Calculated results with some random noise added

compound; case; functional; binding energy (positive if they attract) (between neutral defects) [eV]
m-hafnium(IV) oxide; (C_{O} + F_{O}) complex; approximate HSE06; 2.92